Machine-learning estimates for real and hypothetical materials (not first-principles results).

## Hf₂TaSi₂ (space group P4/mbm)
ML-DFT (r2SCAN) results
direction-averaged coefficient of linear thermal expansion (CLTE) at room temperature: 6.5 ppm/K

## Rb₂Nb₃WSe₈ (space group P2₁/m)
ML-hybrid DFT (HSE06) results
predicted band gap E_g: 0.18 eV

## WSi₂N₄ monolayer supported on TaN(100)
ML-r²SCAN+rVV10 with HSE06 band edges results
remark: this method failed a lab check
Schottky barrier height for electrons: 0.09 eV

## HfSiO₄ (space group I4₁/amd), Cl substitutional on O
ML-PBE0 results
remark: further charges may be stable
(0/-) acceptor level above the valence band: 6.34 eV

## CuHgZnAlTe₄ (space group I-4)
ML-r²SCAN+rVV10 results
remark: without LO-TO splitting
highest optical phonon frequency at Γ: 310 cm⁻¹

## TaW₄C₄ (space group I4/m)
ML-DFT (PBEsol) results
modulus of rigidity (G): 184 GPa

## KPuP₂S₇ (space group P2₁/c), (001) surface
ML-DFT (r2SCAN) results
ionization potential (IP): 5.00 eV

## amorphous Si53B37Mg10 oxide
ML-r²SCAN with HSE06's shift results
remark: a learned potential made the glass; this method failed a lab check
predicted Tauc bandgap E_g: 7.48 eV